formula & symmetry & system & method & result \\
\hline
γ-Ca2GeO4 & - & - & ML-r²SCAN+rVV10 & mean lattice thermal conductivity with one isotope of each element at 300 K by the Boltzmann equation in r2SCAN 7.5 W/(m K) \\
Cu2S4SrTh & C2/m & - & ML-r²SCAN+rVV10 & mean lattice thermal conductivity with one isotope of each element at 300 K by the Boltzmann equation in r2SCAN 1.98 W/(m K) \\
SrZnAl2S5 & P21212 & at 300 K & ML-r2SCAN & isotopically pure lattice thermal conductivity 1.60 W/(m K) \\
AgCr4O8Sb & F-43m & at 300 K & ML-r2SCAN & isotopically pure lattice thermal conductivity 5.3 W/(m K) \\
Ca2Hf3MgO9 & P-1 & - & ML-r2SCAN & mean lattice thermal conductivity with one isotope of each element at 300 K by the Boltzmann equation in r2SCAN 4.0 W/(m K) \\
P5Re2 & P-1 & at 300 K & ML-r2SCAN & isotopically pure lattice thermal conductivity 30.9 W/(m K) \\
Al2S4Sn & I-4 & at 300 K & ML-r2SCAN & isotopically pure lattice thermal conductivity 1.70 W/(m K) \\
Al2O6SrTe & C2/c & at 300 K & ML-r2SCAN & isotopically pure lattice thermal conductivity 5.5 W/(m K) \\
BaS4Zn3 & P-43m & at 300 K & ML-r2SCAN & isotopically pure lattice thermal conductivity 3.12 W/(m K) \\
Na2O7P2Sr & C2/c & at 300 K & ML-r2SCAN & isotopically pure lattice thermal conductivity 1.29 W/(m K) \\
GeSe3Zn & I-42d & at 300 K & ML-r2SCAN & isotopically pure lattice thermal conductivity 5.2 W/(m K) \\
IrO6Pd2 & C2/m & at 300 K & ML-r²SCAN+rVV10 & isotopically pure lattice thermal conductivity 79 W/(m K) \\
Lu2MnO4 & Cccm & at 300 K & ML-r²SCAN+U & isotopically pure lattice thermal conductivity 6.1 W/(m K) \\
KBiB2Te4S & P1 & at 300 K & ML-r²SCAN+rVV10 & isotopically pure lattice thermal conductivity 0.53 W/(m K) \\
La2SeS2 & Immm & - & ML-r²SCAN+rVV10 & mean lattice thermal conductivity with one isotope of each element at 300 K by the Boltzmann equation in r2SCAN 4.9 W/(m K) \\
AlWO3(OH)3 & P21 & at 300 K & ML-r2SCAN & isotopically pure lattice thermal conductivity 4.4 W/(m K) \\
wolframite-type GaNbO4 & - & at 300 K & ML-r²SCAN+U & isotopically pure lattice thermal conductivity 7.6 W/(m K) \\
Ca8S5Se35Sn32 & I4/m & at 300 K & ML-r²SCAN+rVV10 & isotopically pure lattice thermal conductivity 0.79 W/(m K) \\
Ge3N6VZr & C2/c & temperature: 300 & ML-r2SCAN & mean lattice thermal conductivity with one isotope of each element at 300 K by the Boltzmann equation in r2SCAN 19.1 W/(m K) \\
Mg3O7Sn2 & Cmc2_1 & - & ML-r2SCAN & mean lattice thermal conductivity with one isotope of each element at 300 K by the Boltzmann equation in r2SCAN 6.5 W/(m K) \\
GdSiS3 & P21/c & - & ML-r2SCAN & mean lattice thermal conductivity with one isotope of each element at 300 K by the Boltzmann equation in r2SCAN 1.49 W/(m K) \\
Rh3Nb3MoRu4Ge4 & Cm & temperature: 300 & ML-r2SCAN & mean lattice thermal conductivity with one isotope of each element at 300 K by the Boltzmann equation in r2SCAN 14.8 W/(m K) \\
GeIn2MgN4 & Pc & - & ML-r2SCAN & mean lattice thermal conductivity with one isotope of each element at 300 K by the Boltzmann equation in r2SCAN 46 W/(m K) \\
AuCsO4Y2 & P-3m1 & temperature: 300 & ML-r2SCAN & mean lattice thermal conductivity with one isotope of each element at 300 K by the Boltzmann equation in r2SCAN 7.3 W/(m K) \\
In3Li3Se4SiTe4 & P2 & at 300 K & ML-r²SCAN+rVV10 & isotopically pure lattice thermal conductivity 2.75 W/(m K) \\
Al2Cr2FeMgO8 & Imm2 & at 300 K & ML-r2SCAN & isotopically pure lattice thermal conductivity 23.6 W/(m K) \\
Mo3S4Se2 & P-3m1 & temperature: 300 & ML-r²SCAN+D4 & mean lattice thermal conductivity with one isotope of each element at 300 K by the Boltzmann equation in r2SCAN 67 W/(m K) \\
LuSI & Pmmn & at 300 K & ML-r²SCAN+rVV10 & isotopically pure lattice thermal conductivity 2.99 W/(m K) \\
ThNiSn & F-43m & temperature: 300 & ML-r2SCAN & mean lattice thermal conductivity with one isotope of each element at 300 K by the Boltzmann equation in r2SCAN 6.8 W/(m K) \\
ClF3NaSb & Cmc2_1 & at 300 K & ML-r2SCAN & isotopically pure lattice thermal conductivity 0.89 W/(m K) \\
GaN2NaSi7 & P2_1/m & temperature: 300 & ML-r2SCAN & mean lattice thermal conductivity with one isotope of each element at 300 K by the Boltzmann equation in r2SCAN 13.4 W/(m K) \\
Al3GaN4 & Cm & at 300 K & ML-r2SCAN & isotopically pure lattice thermal conductivity 153 W/(m K) \\